Rough figures, taken from calculations and perturbed at random

crystal	case	theory	remark	result
low quartz (SiO2)	Mg–vacancy complex (Mg_Si–Vac_O)	approximate DFT-HSE06	the host may rearrange around Mg_Si(0)	pair binding energy for neutral pair from neutral constituents (positive = bound) 5.56 eV
diamond cubic Si	Se–Si complex (Se_Si–Si_i)	approximate DFT-HSE06	Se_Si–Si_i(0) has rearranged away from the named sites	pair binding energy for E_F at the VBM (positive = bound) 0.66 eV